Estimates, from a fitted model

# ML-estimated electron affinity χ [eV]; ML-estimated band-gap energy [electronvolts]; ML-estimated hardness [GPa]; ML-estimated melting temperature [K]
cobalt(III) bromide 5.21 1.8 1.27 503